Rough figures, taken from calculations and perturbed at random.

Estimated upper bound to the energy barrier for migration in three dimensions for nickel diffusing interstitially in aluminum nitride (neutral charge state) (approximate DFT-r2SCAN): about 2.21 eV.
Approximate DFT-r2SCAN E_m (3D) for copper diffusing interstitially in zinc-blende ZnS (#216, 1+ charge state): about 0.16 eV.
Within approximate r2SCAN with HSE06 band edges, the n-type barrier height for the interface between IrO2 and InGaAs2(110) (remark: this method failed a lab check: a barrier's change between two contacts on one III–V crystal; this method failed a lab check: a barrier's change between two nitrides or other such compounds on Si or Ge) comes to 0.44 eV.
Estimated donor ionization energy (+1/0) for an O_N-Si_B pair in hexagonal boron nitride (approximate DFT-HSE06): 3.2 eV.
Going by approximate r2SCAN+rVV10 with HSE06 band edges, the hole barrier from SnSb2Te4 into arsenene for arsenene on SnSb2Te4 (remark: this method failed a lab check: barrier for holes) should be 0.44 eV.
For the E_m (3D) for titanium diffusing interstitially in rhombohedral lanthanum aluminate (#167, 4+ charge state) (remark: In r2SCAN a form with the displaced host atom further from the guest, or the host further rearranged, lies up to 0.3 eV below the lowest compact form), the approximate DFT-HSE06 value is 3.1 eV.
Modelling Hf migration by the interstitial mechanism in BAs (F-43m, zinc-blende, charge 0) with approximate DFT-r2SCAN, one finds that the E_m (3D) is 2.19 eV.
System: P21/c PrCuS2(001) on P21/c La2SiO5(10-1) (remark: 4f levels left out); functional: approximate r2SCAN+rVV10 with HSE06 band edges; hole barrier from PrCuS2 into La2SiO5: about 2.4 eV.
If you need the (-1/-2) CTL below the CBM for a V_C-V_C pair in 4H-silicon carbide, approximate DFT-HSE06 gives about 0.6 eV.
Our approximate DFT-r2SCAN estimate of the solute segregation energy at the strongest trapping site for sulfur in silver at 500 K is about -0.84 eV.
Approximate DFT-r2SCAN | a B_Al-Mg_Al pair in aluminum nitride | binding energy of the complex for B_Al^0 + Mg_Al^-1 → (B_Al–Mg_Al)^-1 (> 0 is attractive) | 0.57 eV
What does approximate DFT-r2SCAN give for the ΔG_seg (bulk → GB) of strontium in nickel at 700 K? -2.21 eV.
